ML estimates for materials that may not exist

compound; space group; system; theory; E_vac − E_VBM [eV]
CaSi2Se5; Pbam; (010) surface, from the bulk band edges; ML-DFT-HSE06; 6.3